Predictions of a model fitted to DFT for possibly hypothetical materials

formula  space group  system  method  remark  result
In(101) on TiSi2(010) (C54 structure)  -  -  ML-r2SCAN+rVV10  this method failed a lab check  interface separation energy 1.6 J/m^2
1L-α-In2Se3 (tetrahedral In down) on a Cd (0001) electrode  -  -  ML-r2SCAN+rVV10 with HSE06 band edges  this method failed a lab check  electron Schottky barrier 0.1 eV
Li4Al3Ge3O12Cl  P-43n  at 300 K  ML-DFT (r2SCAN)  -  κ_lat without phonon-isotope scattering 9 W/(m·K)
melt-quenched amorphous Ge27As73 (at.%)  -  -  ML-r2SCAN with HSE06's shift  a learned potential made the glass; this method failed a lab check  predicted Tauc bandgap E_g 0.7 eV
cobalt tin oxide (CoSnO2)  #61  (010)-oriented surface  ML-DFT (r2SCAN)  -  ionisation energy 4.6 eV
Ni1 P2 S10 V2  #12  at 300 K  ML-r2SCAN+U  -  κ_lat without phonon-isotope scattering 4 W/(m·K)
HgSO4·3H2O  #9  -  ML-r2SCAN+rVV10  without LO-TO splitting  highest phonon wavenumber at q = 0 (without LO–TO splitting) 3517 cm-1
ordered In0.5Ga0.5AlO3  #8  neutral V_O center, O-rich  ML-r2SCAN+rVV10  -  defect formation enthalpy ΔH_f 4.7 eV
BaPdC2  P41  (110) surface, from the bulk band edges  ML-hybrid DFT (HSE06)  -  ionisation energy 3.3 eV
lanthanum yttrium zinc arsenide (LaY2Zn9As9)  #143  -  ML-HSEsol  -  ion-clamped dielectric constant 13
cesium gold sulfide (CsAuS)  #87  -  ML-r2SCAN and r2SCAN+rVV10  -  static dielectric constant κ 7
interface of K0.5Na0.5Nb0.5Sb0.5O3 with KTa0.5Sb0.5O3 grown on BaSn0.25Ti0.75O3(001)  -  -  an ML model of a dielectric-dependent hybrid with spin–orbit coupling  this method failed a lab check  valence band offset of the first layer with respect to the second layer 0.1 eV
cadmium beryllium telluride (CdBeTe2)  #115  -  ML-HSE06, on the structure from r2SCAN+rVV10  -  ion-clamped dielectric constant from the HSE06 hybrid functional 7.1
amorphous Si59Zr21Ge14Y6 oxynitride with 39% N  -  -  ML-r2SCAN with HSE06's shift  a learned potential made the glass; this method failed a lab check  predicted Tauc bandgap E_g 3.9 eV
In0.0625Al0.9375As/In0.5625Al0.4375P on InP(110)  -  -  ML-HSE06 with spin–orbit coupling  this method failed a lab check  conduction band offset of the second layer with respect to the first layer -0.1 eV
film of AlSi on Al2O3  -  -  ML-DFT (r2SCAN)  a learned potential made the glass  ideal work of separation with unrelaxed surfaces 2.0 J/m^2
P63/mmc MoS2 (0001)/I-42d AgAlTe2 (110) junction  -  -  ML-r2SCAN+rVV10  this method failed a lab check  work of separation per unit area 0.2 J/m^2
Zn5Te4Se  C2/c  -  ML-r2SCAN+rVV10  -  predicted band gap E_g 1.6 eV
LuAlCTe  Pna21  -  ML-DFT (r2SCAN)  without LO-TO splitting  highest phonon wavenumber at q = 0 (without LO–TO splitting) 797 cm-1
intermetallic RhPtZnGa  #47  -  ML-DFT (r2SCAN)  -  ω_p 5.3 eV
ordered AgInSe0.5S1.5  #5  Sr_Ag center  ML-hybrid DFT (HSE06)  further charges may be stable  ε(0/+) − E_v 1.4 eV
β-Al1.25Ga0.75O3/β-Al1.25In0.25Ga0.5O3 on β-Al0.25In0.25Ga1.5O3(010)  -  -  an ML model of a dielectric-dependent hybrid with spin–orbit coupling  this method failed a lab check  valence band offset of the first layer with respect to the second layer 0.1 eV
V3Ir on InGaP2(110)  -  -  ML-DFT (r2SCAN)  -  interface energy per unit area 1.0 J/m^2
intermetallic YSr2Ag6  #12  -  ML-DFT (r2SCAN)  -  ω_p 3.7 eV
Bi2 Cd2 Ge1 O11 Ti2(101) surface  #114  -  ML-RPBE  -  RPBE adsorption energy of N 2.2 eV
LaSn2GeC  Cmcm  (112) surface  an ML model of the study of adsorption in HSE06+D4 (starting from r2SCAN's structures)  -  E_ads(H) from HSE06+D4 -0.4 eV
C18H28MnN6O2S2  #2  -  ML-r2SCAN+rVV10  -  formation energy -0.2 eV per atom
Pt(111) on CoSi(001) (FeSi structure)  -  -  ML-r2SCAN+rVV10  this method failed a lab check  interface separation energy 4.1 J/m^2
R-3m Bi3Se4(0001) on R3m GeTe(11-20)  -  -  ML-r2SCAN+rVV10 with HSE06 band edges  this method failed a lab check  electron Schottky barrier 0.6 eV
cobalt copper chloride (CoCu2Cl6)  #2  (1-10)-oriented surface, from the bulk band edges  ML-hybrid DFT (HSE06)  -  ionisation energy 7.9 eV
Pd6AuZn  C2/m  -  ML-DFT (r2SCAN)  -  ω_p 4.4 eV
intermetallic La2Zn2Sn  #65  -  ML-DFT (r2SCAN)  -  ω_p 3.5 eV